crystal	theory	remark	hole barrier from the film into the substrate [eV]
Fm-3m PbTe(110) on Fm-3m LaN(100)	ML-r2SCAN+rVV10 with HSE06 band edges	-	-0.01
MgCl2 (0001) [P-3m1]/RbDyO2 (10-14) [R-3m] heterointerface, coincidence cell 2	ML-r2SCAN+rVV10 with HSE06 band edges	4f levels left out	-4.28
Cu2O (110) [Pn-3m]/BaTiO3 (110) [P4mm] heterointerface	ML-r2SCAN+rVV10 with HSE06 band edges	-	2.31
CaTe (100) [Fm-3m]/Si2N2O (010) [Cmc21] heterointerface	ML-r2SCAN+rVV10 with HSE06 band edges	-	2.05